ML estimates for materials that may not exist.

ML-r2SCAN+rVV10 with HSE06 band edges run on ordered ZnTe₀.₅S₀.₅ [P4̄m2], substitutional Pr impurity at the Zn site, in the growth that favours it most (remark: further charges may be stable) finished: formation energy with Fermi level at valence band top (charge -1) = 4.37 eV
ML-r²SCAN run on LuCr₂₁Ga₇Si₂B₇ [I4/mmm] finished: elastic constant (C44) = 121.3 GPa